1. amorphous GeSiTe (atomic ratio Ge:Si:Te = 9:13:78): ML-r2SCAN+rVV10 (remark: a learned potential made the glass) formation energy 0.1 eV/atom
2. amorphous La40.7Zr4O27.6N27.6: ML-r2SCAN+rVV10 (remark: a learned potential made the glass) formation energy -2.5 eV/atom
3. amorphous La39Zr2.5O48.6N9.9: ML-r2SCAN+rVV10 (remark: a learned potential made the glass) formation energy -3.2 eV/atom
4. amorphous Si25.2B5La3.2Na2.5O64: ML-r2SCAN+rVV10 (remark: a learned potential made the glass) formation energy -3.0 eV/atom
5. amorphous Si20.2Al9.4Ge5.2O65.1: ML-r2SCAN+rVV10 (remark: a learned potential made the glass) formation energy -2.8 eV/atom
6. amorphous Hf69Al13Sr11Ba7 oxide: ML-r2SCAN+rVV10 (remark: a learned potential made the glass) formation energy -3.6 eV/atom
7. amorphous GeSiTe (atomic ratio Ge:Si:Te = 20:34:46): ML-r2SCAN+rVV10 (remark: a learned potential made the glass) formation energy 0.1 eV/atom
8. amorphous FeLaNi (atomic ratio Fe:La:Ni = 81:13:6): ML-r2SCAN meta-GGA (remark: a learned potential made the glass) formation energy 0.1 eV/atom